Surrogate-model predictions

cubic calcium fluoride (space group Fm-3m), tantalum diffusing interstitially, fluorite-type, q = +5
functional: ML-estimated HSE06
migration barrier: 2.91 eV

3C-silicon carbide, interstitial sodium next to an indium dopant on a carbon site
functional: surrogate HSE06
remark: shallow levels aren't counted
(+2/+1) charge transition level above the VBM: 0.52 eV

C (space group Fd-3m), In on C's site next to interstitial C
functional: estimated HSE06
complex binding energy ((In_C–C_i)⁺¹ formed from In_C⁰ + C_i⁺¹, energy cost of separating the pair): 3.74 eV

cubic aluminum arsenide (space group F-43m), vacancy-mediated tantalum diffusion on the aluminum sublattice, zinc-blende, q = -1
functional: estimated r2SCAN
migration barrier: 1.98 eV

monoclinic HfO2 (space group P21/c), Fe on Hf's site next to interstitial Na
functional: ML-estimated HSE06
remark: shallow levels aren't counted
(+2/+1) charge transition level above the VBM: 0.41 eV

low quartz (silicon dioxide), missing oxygen atom next to an yttrium dopant on a silicon site
functional: estimated HSE06
complex binding energy ((Y_Si–V_O)⁻¹ formed from Y_Si⁻¹ + V_O⁰, energy cost of separating the pair): 0.88 eV

theta-aluminium oxide (space group C2/m), aluminum self-interstitial next to a missing oxygen atom
functional: surrogate HSE06
remark: shallow levels aren't counted
(+2/+1) charge transition level below the CBM: 1.61 eV

β-gallia, hafnium dopant on a gallium site next to an iron dopant on a gallium site
functional: surrogate HSE06
complex binding energy ((Fe_Ga–Hf_Ga)⁰ formed from Fe_Ga⁻¹ + Hf_Ga⁺¹, energy cost of separating the pair): 0.61 eV

quartz-type germanium oxide, zirconium dopant on a germanium site next to a titanium dopant on a germanium site
functional: ML-HSE06
complex binding energy (Fermi level at the host's own trapped hole's level, energy cost of separating the pair): 0.23 eV

2H-WSe2 (space group P63/mmc), As on Se's site next to Ti on W's site
functional: ML-HSE06
complex binding energy ((As_Se–Ti_W)⁻³ formed from As_Se⁻¹ + Ti_W⁻², energy cost of separating the pair): -1.18 eV

CuAu-type In0.5Ga0.5As, interstitial chlorine next to a boron dopant on an indium site, an ordered alloy
functional: ML-HSE06
complex binding energy (neutral defects, energy cost of separating the pair): 0.5 eV

wurtzite ZnO (space group P63mc), Mn on Zn's site next to a vacancy of O
functional: ML-HSE06
complex binding energy ((Mn_Zn–V_O)⁺² formed from Mn_Zn⁰ + V_O⁺², energy cost of separating the pair): 0.29 eV

In2O3 (space group Ia-3), Si migration by the interstitial mechanism, bixbyite, charge 0
functional: ML-estimated r2SCAN
migration barrier: 1.53 eV

wurtzite aluminum nitride (space group P63mc), indium dopant on an aluminum site next to a carbon dopant on an aluminum site
functional: estimated HSE06
remark: shallow levels aren't counted
(0/-1) charge transition level above the VBM: 3.98 eV

rhombohedral lanthanum aluminum oxide (space group R-3c), tin dopant on an aluminum site next to a scandium dopant on a lanthanum site
functional: surrogate HSE06
complex binding energy ((Sc_La–Sn_Al)⁰ formed from Sc_La⁰ + Sn_Al⁰, energy cost of separating the pair): 0.22 eV

YF3 (space group Pnma), Sb migration by the interstitial mechanism, orthorhombic, charge -1
functional: surrogate r2SCAN
migration barrier: 0.68 eV

monoclinic ordered Hf0.5Zr0.5O2 (space group Pc), yttrium dopant on a zirconium site next to a potassium dopant on a hafnium site, an ordered alloy
functional: ML-HSE06
remark: shallow levels aren't counted
(+2/+1) charge transition level above the VBM: 0.39 eV

monoclinic ZrO2 (space group P21/c), Hf on Zr's site next to interstitial Cu
functional: ML-estimated HSE06
complex binding energy (neutral defects, energy cost of separating the pair): 0.05 eV

diamond cubic silicon (space group Fd-3m), interstitial iron next to selenium at a substitutional site
functional: estimated HSE06
complex binding energy ((Se_Si–Fe_i)⁺² formed from Se_Si⁺¹ + Fe_i⁺¹, energy cost of separating the pair): 0.16 eV

TiO2 (space group P42/mnm), Fe migration by the vacancy mechanism, rutile, on Ti's site, paired with a vacancy of Ti, charge -5
functional: ML-predicted HSE06
migration barrier: 1.66 eV

zircon-type ZrSiO4, yttrium dopant on a silicon site next to a fluorine dopant on an oxygen site
functional: ML-estimated HSE06
complex binding energy (neutral defects, energy cost of separating the pair): 5.98 eV

zinc blende cadmium telluride, tin dopant on a cadmium site next to a chlorine dopant on a tellurium site
functional: surrogate HSE06
complex binding energy ((Cl_Te–Sn_Cd)⁺³ formed from Cl_Te⁺¹ + Sn_Cd⁺², energy cost of separating the pair): -0.63 eV

zinc blende Si0.5Ge0.5 (space group F-43m), interstitial manganese next to a phosphorus dopant on a germanium site, an ordered alloy
functional: estimated HSE06
complex binding energy ((P_Ge–Mn_i)⁰ formed from P_Ge⁺¹ + Mn_i⁰ + e⁻, energy cost of separating the pair): 0.42 eV

tetragonal SrTiO3 (space group I4/mcm), Ge on Sr's site next to Li on Ti's site
functional: estimated HSE06
complex binding energy ((Ge_Sr–Li_Ti)⁻³ formed from Ge_Sr⁰ + Li_Ti⁻³, energy cost of separating the pair): 0.26 eV